Predictions of a model fitted to DFT for possibly hypothetical materials (not simulated directly).

Q: What does ML-r²SCAN give for the (112) surface plane of Cu₂FePd₃ (space group P4/mmm)?
A: The surface formation energy is 1.7 J/m^2.

Q: What does ML-r2SCAN with HSE06's shift give for amorphous 72.7HfO₂-8Sc₂O₃-13.6SiO₂-5.7Al₂O₃ (mol%) (remark: a learned potential made the glass; this method failed a lab check)?
A: The estimated optical band gap (Tauc) is 5.6 eV.

Task: estimate the ML-r2SCAN+rVV10 result for amorphous Al₀.₄₈La₀.₄₃Ti₀.₀₉O₀.₉₀₆N₀.₄₂₆ (remark: a learned potential made the glass).
Answer: gravimetric density 4.9 g/cm3

Q: What does ML-HSE06 give for Ba₃Bi₆S₄Se₈ (space group P1)?
A: The estimated band gap is 1.3 eV.

Task: estimate the ML-r2SCAN+rVV10 with HSE06 band edges result for a hexagonal VB₂(10-12) contact to tetragonal HgCdTe₂(112) [zincblende (110)] (remark: this method failed a lab check).
Answer: φ_Bn -0.4 eV

Q: What does ML-HSE06 give for Zr8W16O63S (space group R3)?
A: The estimated band gap is 3.8 eV.

Q: What does ML-r²SCAN give for KScW₂O₈ (potassium scandium tungstate) (space group P-3m1)?
A: The estimated band gap is 4.7 eV.

Task: estimate the ML-r2SCAN+U result for F₆MnZn₂ (space group P2₁/c) (at 300 kelvin).
Answer: isotopically pure lattice thermal conductivity 2.9 W m-1 K-1

Q: What does ML-r²SCAN give for the (111) surface plane of Ba₄O₇Sc₂Se₃W (space group P-1) (from the bulk band edges)?
A: The IP is 4.1 eV.

Q: What does ML-r²SCAN give for a film of Sc₅Si₃ on AlGaSb₂(001)?
A: The interface energy E_int is 0.1 J/m^2.

Task: estimate the ML-r2SCAN+rVV10 result for Cd₄Ga₂HgSe₈ (space group I-42m).
Answer: shear modulus 17 GPa

Task: estimate the ML-r2SCAN+rVV10 with HSE06 band edges result for Rh(111) on top of LaAlO₃(10−10).
Answer: φ_Bn 2.4 eV

Task: estimate the ML-r2SCAN+U result for the (112) surface plane of CoO₄ScV (space group Imma).
Answer: IP 4.1 eV

Q: What does ML-r²SCAN give for the (100) surface plane of CdMg₄Si₃ (space group P4/mmm)?
A: The surface formation energy is 0.7 J/m^2.

Q: What does ML-r²SCAN give for Bi₂Pd₄Pt₃Sb₂ (space group R-3) (remark: without LO-TO splitting)?
A: The top zone-centre optical mode is 184 cm^-1.

Q: What does ML-r2SCAN+rVV10 give for Rh(111) on top of LiGaO₂(100) (remark: this method failed a lab check)?
A: The work of separation is 2.0 J/m^2.

Q: What does ML-r²SCAN give for the (001) surface of HfNbSn (space group Cmce)?
A: The surface formation energy is 1.6 J/m^2.

Task: estimate the ML-r2SCAN+rVV10 result for the TiSi₂(010) (Cmcm)/tetragonal Cu₂WS₄(001) interface (remark: this method failed a lab check).
Answer: work of separation 1.3 J/m^2

Q: What does ML-HSE06 give for Ag2HgSnSe4 (space group Pc)?
A: The estimated band gap is 0.7 eV.

Task: estimate the ML-HSE06 result for Bi₂SnTb₂ (space group P4/mbm) (remark: 4f levels left out).
Answer: estimated band gap 0.0 eV

Q: What does ML-r²SCAN give for a film of Ca₅Ag₃ on Si(100), with Er segregation?
A: The interface energy E_int is -0.3 J/m^2.

Task: estimate the ML-HSE06 result for Te substituting for O in Mg₂O₇Ta₂ (space group Cmc2₁) (remark: further charges may be stable).
Answer: (+/0) CTL above the VBM 2.7 eV

Task: estimate the ML-r2SCAN+rVV10 result for the (001) surface plane of Ni₅ScSe₂ (space group I4/mmm).
Answer: workfunction 4.9 eV

Task: estimate the ML-r2SCAN+rVV10 result for In(101) on top of TiN(001) (remark: this method failed a lab check).
Answer: work of separation 1.0 J/m^2